Estimates, from a fitted model

For each compound: ML-estimated Young's modulus [GPa]; ML-estimated Debye temperature θ_D [kelvins]; ML-estimated average atomic volume [Å³/atom]; ML-estimated formation enthalpy [eV/at.]; ML-estimated thermal conductivity [W/(m K)]
GdAs2 105 277 22.4 -1.1 2.3
Ce0.15Y0.85 55 208 33.1 -0.06 8
Ta0.54Zr0.46C 496 645 11.71 -0.9 38
Re0.3Ni0.7B2 389 681 8.07 -0.24 34